## Pa-3 RuS2(100) on C2/c V2Se9(110)
ML-r²SCAN+rVV10 with HSE06 band edges results
valence band offset ΔEv (positive if lower in V2Se9): -0.50 eV

## R3m KNO3(11-20) on R-3c Al2O3(0001)
ML-r²SCAN+rVV10 with HSE06 band edges results
valence band offset ΔEv (positive if lower in Al2O3): -0.80 eV

## Pmn21 Te2SO7(010) on P4/nmm LaCuOSe(100), fit 2
ML-r²SCAN+rVV10 with HSE06 band edges results
valence band offset ΔEv (positive if lower in LaCuOSe): -4.13 eV

## Fm-3m SnF3(100) on Cmcm InPO4(011)
ML-r²SCAN+rVV10 with HSE06 band edges results
valence band offset ΔEv (positive if lower in InPO4): 0.73 eV

## SmSI (0001)/AlP (110) stack
ML-r²SCAN+rVV10 with HSE06 band edges results
remark: 4f levels left out
valence band offset ΔEv (positive if lower in AlP): -0.49 eV

## BaSe (100)/Ag2SeO4 (011) stack
ML-r²SCAN+rVV10 with HSE06 band edges results
valence band offset ΔEv (positive if lower in Ag2SeO4): 1.16 eV

## PbS (110)/CuScO2 (11-20) stack
ML-r²SCAN+rVV10 with HSE06 band edges results
valence band offset ΔEv (positive if lower in CuScO2): 0.83 eV

## SbI3 (10-11)/TaON (100) stack
ML-r²SCAN+rVV10 with HSE06 band edges results
valence band offset ΔEv (positive if lower in TaON): 1.30 eV

## BaTiF6 (01-12)/BeSiN2 (010) stack
ML-r²SCAN+rVV10 with HSE06 band edges results
valence band offset ΔEv (positive if lower in BeSiN2): -3.91 eV

## Dy2O3 (110)/MnF2 (110) stack
ML-r²SCAN+rVV10 with HSE06 band edges results
remark: 4f levels left out
valence band offset ΔEv (positive if lower in MnF2): -0.50 eV

## cubic HfO2 (111)/AlN (10-10) stack
ML-r²SCAN+rVV10 with HSE06 band edges results
valence band offset ΔEv (positive if lower in AlN): -1.00 eV

## SrZn2P2 (10-11)/CuGaSe2 (101) stack
ML-r²SCAN+rVV10 with HSE06 band edges results
valence band offset ΔEv (positive if lower in CuGaSe2): 0.80 eV

## InSe (0001) [P63/mmc]/CdTe (111)B stack
ML-r²SCAN+rVV10 with HSE06 band edges results
valence band offset ΔEv (positive if lower in CdTe): -0.84 eV

## Pnma Zr3N4(100) on Fd-3m C(100)
ML-r²SCAN+rVV10 with HSE06 band edges results
valence band offset ΔEv (positive if lower in C): -0.48 eV

## Pnma MoO3(100) on I-42d ZnSnAs2(110)
ML-r²SCAN+rVV10 with HSE06 band edges results
valence band offset ΔEv (positive if lower in ZnSnAs2): -2.83 eV

## orthorhombic BaTiO3 (100)/BaZrN2 (001) stack
ML-r²SCAN+rVV10 with HSE06 band edges results
valence band offset ΔEv (positive if lower in BaZrN2): -1.38 eV